Estimates, from a fitted model

For each compound: ML-estimated linear thermal expansion coefficient [10⁻⁶/K]; ML-estimated thermal conductivity [W/(cm K)]; ML-estimated volume per atom [Å³]; ML-estimated Debye temperature [K]; ML-estimated energy of formation [eV/atom]
PdRb₂ is 39.2, 0.0140, 39, 114, -0.04
YbH3 is 19.8, 0.052, 9.4, 347, -0.51
hexagonal Hf₂NSe [P6₃/mmc] is 8.6, 0.226, 15.4, 369, -1.7
Zn0.7Cu1.3 is 18.8, 2.00, 12.5, 315, -0.11
orthorhombic As₂O₆Sr [C222] is 8.6, 0.066, 12.5, 480, -2.0
hexagonal GdPd₅ [P6/mmm] is 10.6, 0.327, 17.1, 272, -0.50
Ba0.94Ca0.06LiH2.8O0.1 is 22.4, 0.0253, 13.1, 399, -0.68
CoMoS₇V is 15.1, 0.0342, 20, 257, -0.68
C₄Ga₄Ge is 8.5, 0.079, 13.4, 513, 0.17
K₉P₃S₁₅Tl₂Zr is 28.5, 0.0052, 27, 201, -1.1
C₃CeN₅ is 12.4, 0.055, 13.2, 387, -0.43
LiZr2InO6 [Pm-3m] is 7.5, 0.0447, 12.4, 512, -3.0
Mg₂O₃ is 11.0, 0.150, 9.6, 815, -2.5
AlBO₄Zn is 6.5, 0.073, 9.0, 740, -2.8
Tb₀.₄₆Lu₀.₅₄MnSi₃ is 11.3, 0.076, 15.8, 455, -0.55
TiZr₀.₉₆Hf₀.₀₄F₆.₅ is 0.7, 0.0301, 16.8, 369, -3.7
Nb₅O₈ is 6.4, 0.0452, 11.9, 525, -2.6
K24Si136 is 8.6, 0.151, 20, 487, -0.09
Sc8Se is 11.9, 0.073, 23, 354, -0.51
BSi₂Ta₆ is 7.2, 0.220, 15.2, 391, -0.56
Br₃LiZn is 30.7, 0.0082, 26, 165, -1.4
Cr₃Mn₃Nb₃O₂₄Tl₄ is 7.1, 0.0144, 13.6, 340, -2.0
MoN₂Zn is 6.6, 0.178, 10.0, 567, -0.47
La₀.₉₉₈Tb₀.₀₀₂ is 6.3, 0.122, 38, 145, -0.02